# Neural-network predictions (not calculations)

ML-r²SCAN run on C₄H₆N₄O₄ (P-1) (remark: without LO-TO splitting) finished: maximum zone-center phonon frequency (no LO-TO splitting) = 3420 1/cm
ML-r²SCAN run on Mg15Hf16WN32 (Pmm2) (remark: without LO-TO splitting) finished: maximum zone-center phonon frequency (no LO-TO splitting) = 734 1/cm
ML-r²SCAN+U run on VScCu₂O₆ (P2₁/c) (remark: without LO-TO splitting) finished: maximum zone-center phonon frequency (no LO-TO splitting) = 783 1/cm
ML-HSEsol run on InZnAsTe (R3m) (remark: without LO-TO splitting) finished: maximum zone-center phonon frequency (no LO-TO splitting) = 227 1/cm
ML-r²SCAN run on C₁₅H₁₇N₃O₂S (P-1) (remark: without LO-TO splitting) finished: maximum zone-center phonon frequency (no LO-TO splitting) = 3215 1/cm
ML-r²SCANh run on Ca₃Sc₃SbSn₂O₁₄ (P321) (remark: without LO-TO splitting) finished: maximum zone-center phonon frequency (no LO-TO splitting) = 751 1/cm
ML-r²SCAN run on ZnBaSe₄O₆F₂ (I4/mmm) (remark: without LO-TO splitting) finished: maximum zone-center phonon frequency (no LO-TO splitting) = 846 1/cm
ML-r²SCAN run on AlTi₂C (R-3m) (remark: without LO-TO splitting) finished: maximum zone-center phonon frequency (no LO-TO splitting) = 640 1/cm